Machine-learning estimates, not calculations

cubic ruthenium aluminide (110)/cubic aluminum antimonide (111)A junction by surrogate r2SCAN+rVV10 (remark: this method failed a lab check: work of separation) => work of separation 2.3 J m⁻²
K(110) on In2O3(11−20) (corundum structure) by surrogate r2SCAN+rVV10 (remark: this method failed a lab check: a work of adhesion's change between two substrates) => work of separation 1.1 J m⁻²
orthorhombic Ti3B4(001)/orthorhombic dicalcium germanide (100) junction by surrogate r2SCAN+rVV10 (remark: this method failed a lab check: work of separation) => work of separation 1.6 J m⁻²
iron(110) on top of ruthenium dioxide (100) (rutile structure) by surrogate r2SCAN+rVV10 (remark: this method has passed no lab check, and failed one on pairs that react) => work of separation 3.8 J m⁻²
rhombohedral Ti8C5(01-15)/orthorhombic barium zinc fluoride (010) junction by surrogate r2SCAN+rVV10 (remark: this method failed a lab check: work of separation) => work of separation 0.9 J m⁻²
tetragonal barium trisulfide (001)/trigonal neodymium oxyselenide (0001) junction by surrogate r2SCAN+rVV10 => work of separation 0.6 J m⁻²
cubic cesium(111)/tetragonal Ta2Ni(110) junction by surrogate r2SCAN+rVV10 => work of separation 0.9 J m⁻²
tetragonal niobium phosphide (001)/tetragonal tin dioxide (100) junction by surrogate r2SCAN+rVV10 (remark: this method failed a lab check: work of separation) => work of separation 3.6 J m⁻²
F-43m ZnS(110) on Pnma BaCO3(101) by surrogate r2SCAN+rVV10 => work of separation 0.5 J m⁻²
trigonal silver subfluoride (01-11)/hexagonal palladium monotelluride (10-10) junction by surrogate r2SCAN+rVV10 => work of separation 0.9 J m⁻²
trigonal BaMg2Sb2(10-11)/tetragonal CsAgO(110) junction by surrogate r2SCAN+rVV10 => work of separation 0.6 J m⁻²
tetragonal Gd2BiO2(001)/trigonal platinum diselenide (0001) junction by surrogate r2SCAN+rVV10 => work of separation 2.2 J m⁻²
tetragonal Hf5Te4(110)/tetragonal Nb5Te4(110) junction by surrogate r2SCAN+rVV10 => work of separation 1.4 J m⁻²
tetragonal V3B2(100)/cubic LaZn(110) junction by surrogate r2SCAN+rVV10 => work of separation 3.2 J m⁻²
tetragonal titanium aluminide (110)/cubic lanthanum monotelluride (100) junction by surrogate r2SCAN+rVV10 => work of separation 1.3 J m⁻²
orthorhombic AlO2H(100)/cubic barium zirconate (110) junction by surrogate r2SCAN+rVV10 => work of separation 1.3 J m⁻²
cubic LaPt2(110)/tetragonal CdZnTe2(100) [zincblende (110)] junction by surrogate r2SCAN+rVV10 (remark: this method failed a lab check: work of separation) => work of separation 1.2 J m⁻²
cubic PtIn2(111)/cubic cobalt disulfide (100) junction by surrogate r2SCAN+rVV10 => work of separation 1 J m⁻²
cubic magnesium orthogermanate (110)/orthorhombic lanthanum scandate (100) junction by surrogate r2SCAN+rVV10 => work of separation 3.1 J m⁻²
orthorhombic IrGe(011)/tetragonal pentamolybdenum trisilicide (101) junction by surrogate r2SCAN+rVV10 => work of separation 3.4 J m⁻²
orthorhombic PtGeSe(010)/orthorhombic iron diselenide (101) junction by surrogate r2SCAN+rVV10 => work of separation 1.1 J m⁻²
tetragonal V3B2(110)/hexagonal tungsten diselenide (0001) junction by surrogate r2SCAN+rVV10 (remark: this method failed a lab check: work of separation) => work of separation 1.8 J m⁻²
hexagonal lanthanum fluoride selenide (0001)/rhombohedral CuRhO2(10-14) junction by surrogate r2SCAN+rVV10 => work of separation 1.2 J m⁻²
Os(0001) on WSi2(110) (molybdenum disilicide structure) by surrogate r2SCAN+rVV10 (remark: this method has passed no lab check, and failed one on pairs that react) => work of separation 4.9 J m⁻²